Estimates, from a fitted model

Thanks — so La3Mo(ClS2)3 has an ML-estimated highest phonon frequency of 434 cm⁻¹, right?
Thanks — so Ir3Tl2Se2 has an ML-estimated mean atomic volume of 21.0 Å³ per atom, right?